Predictions of a model fitted to DFT for known or invented materials

We ran ML-r2SCAN+rVV10 on amorphous silicon-sulfur (52 at.% Si and 48 at.% S) (remark: a learned potential made the glass) and found that its density is 2.10 g/cm³.